A fitted model's guesses for real and hypothetical materials (not first-principles results):

When a sulfur vacancy in Tl$_2$S$_3$ (Cc, no. 9) (under the most favorable growth conditions for the defect) is calculated with ML-r2SCAN with HSE06 band edges (remark: further charges may be stable), the E$_{form}$ (E$_F$ at midgap) is 0.4 eV.
We ran ML-r2SCAN+rVV10 on LaNi$_2$Ge$_2$ (I4/mmm, no. 139) and found that its estimated energy band gap is 0.0 eV.
When amorphous Se56Ta23Ti21 oxide is calculated with an ML model of a learned potential, the density ρ is 4.5 g/cm^3.
When InP/In0.5625Ga0.4375As0.375Sb0.625 on In0.5625Ga0.4375As(001) is calculated with ML-HSE06 with spin–orbit coupling (remark: this method failed a lab check), the valence band offset ΔE$_v$ (positive if lower in In$_{0.5625}$Ga$_{0.4375}$As$_{0.375}$Sb$_{0.625}$) is -1.1 eV.
We ran ML-r2SCAN+rVV10 on cubic Li$_2$Te(110) on orthorhombic Ca$_2$Ga$_2$O$_5$(010) (remark: this method failed a lab check) and found that its ideal work of separation (W$_{sep}$) is 1.2 J/m².
When amorphous Co71P29 is calculated with ML-r²SCAN (remark: a learned potential made the glass), the density ρ is 7.8 g/cm^3.
When the (110) face of Li$_2$(BF$_4$)F (I4$_1$/amd, no. 141) (from the bulk band edges) is calculated with ML-HSE06, the ionization potential (IP) is 10.7 eV.
When the (20-21) face of RuIr$_2$Ti$_9$ (P6$_3$/mmc, no. 194) is calculated with ML-r²SCAN, the work function is 3.8 eV.
We ran ML-r2SCAN+rVV10 on Rb$_2$Ag$_3$IrRuCl$_{12}$ (C2/m, no. 12) and found that its m$_e$* is 11 m0.
We ran ML-r²SCAN on LiSrN (P-3m1, no. 164) and found that its effective mass of holes is 2.5 m0.
We ran ML-HSE06 on La5AlSi2O13 (P21/m) and found that its estimated energy band gap is 6.1 eV.
We ran ML-r²SCAN on Y$_2$Ni$_3$Ge$_2$ (C2/m, no. 12) and found that its ΔE$_f$ is -0.6 eV per atom.
We ran ML-r2SCAN+rVV10 with HSE06 band edges on In on Bi's site in BiI3 (R-3) (remark: further charges may be stable) and found that its (0/-) thermodynamic transition level above the valence band edge is 2.4 eV.
We ran ML-r²SCAN on Ti$_2$MoTc$_2$ (P2$_1$/m, no. 11) and found that its B$_0$ is 224 GPa.
When monoclinic TbCl2H (C2/c, monoclinic) is calculated with ML-r²SCAN (remark: without LO-TO splitting), the ω$_{max}$(Γ) is 1438 1/cm.
When a magnesium antisite on the arsenic site in ordered Mg$_{0.5}$Zn$_{2.5}$As$_2$ (I4$_1$cd, no. 110) is calculated with ML-HSE06 (remark: further charges may be stable), the (+/0) thermodynamic transition level above the valence band edge is 0.6 eV.